Estimates, from a fitted model

Columns: ML-estimated α_L [×10⁻⁶ K⁻¹]; ML-estimated Debye temperature [K]; ML-estimated atomic volume [Å^3]
GaCeSi = 13, 370, 21.8
La4AgSbSe8 = 12, 220, 26.4
Er2S11Te4 = 17, 190, 24.9
tribarium dinitride = 16, 160, 27.6
MnCuTc3O8 = 7.7, 440, 11.15
CeGe2Ru5 = 10, 310, 15.87
HgK2SiTe4 = 31, 140, 33.1
Pt2PdCo2Cd2Pr8 = 13, 180, 25.2
Cd0.9Mg0.1 = 30, 180, 21.3
In3YCa4O10 = 10, 440, 13.83
AlCO3 = 10, 780, 9.03
Cd0.9672Bi0.0083Sb0.0333Se0.9912 = 4.5, 180, 28.0
Cd2Ge = 18, 230, 22.7
In2Lu = 17, 200, 24.1
Ti8Si7Ge [#2] = 10, 620, 14.96
SrSe2H2 [#62] = 19, 180, 22.4
Zn2V2SrO8 = 7.8, 360, 14.16
BeCl3K = 36, 220, 25.1
MnSr2P2O8 = 12, 430, 13.59
Na5GaSnP4 = 24, 290, 23.3
SnNiCr = 12, 310, 16.28
SnTeO4 = 13, 280, 14.06
TaDyBa2S6 = 11, 260, 24.8
KYTe2O8 = 11, 360, 14.00
AlTi2O = 10, 590, 13.02
ErK3AsP = 25, 200, 31.7
DyLi4Cl3O11 = 34, 360, 12.72
Sm2ZnGe2 = 13, 320, 22.0
K2SO3 [P21/c] = 33, 290, 17.33
PbSr2Se4 = 16, 190, 29.4
Ni5Si3 = 13, 460, 11.26
TmNaGe2O6 = 9, 430, 12.85